Estimates from a network trained on simulations (not simulated directly):

Calculations on Cs2SnO2 [P212121] with ML-DFT (r2SCAN) yield a Frohlich coupling strength for holes of 5.

With ML-DFT (r2SCAN), we obtain for VSi3BiO10 [P3m1, trigonal] a Frohlich coupling strength for holes of 5.